# Output of a DFT surrogate for possibly hypothetical materials (not simulated directly)

ML-r2SCAN predicts that an amorphous SiO2/HfO2 stack with an oxide layer whose cations are 75% radium and 25% cerium (remark: a learned potential made the glass; this method failed a lab check; the HfO2 is largely crystalline) has a threshold shift of -0.909 V.